Estimates for ideal, clean interfaces

δ-NbN(100) on a NiF2(100) substrate by surrogate r2SCAN+rVV10 (remark: this method failed a lab check: work of separation) => work of separation per unit area 1.25 J/m2
ZrB2(0001) on a Pt(110) substrate by surrogate r2SCAN+rVV10 => work of separation per unit area 6.27 J/m2
Ho(0001) on a V(100) substrate by surrogate r2SCAN+rVV10 => work of separation per unit area 3.25 J/m2
YZn(110) on an YB6(110) substrate by surrogate r2SCAN+rVV10 => work of separation per unit area 3 J/m2
cubic ZnS(110) on a KMgF3(100) substrate by surrogate r2SCAN+rVV10 => work of separation per unit area 0.33 J/m2
LiF(100) on a Nd2O2Se(01-11) substrate by surrogate r2SCAN+rVV10 => work of separation per unit area 0.61 J/m2
tetragonal YSi2(001) on a Cu3Sn(021) substrate by surrogate r2SCAN+rVV10 => work of separation per unit area 2.06 J/m2
Pbam Y4C5(010) on P63/mmc CuS(0001) by surrogate r2SCAN+rVV10 => work of separation per unit area 3.95 J/m2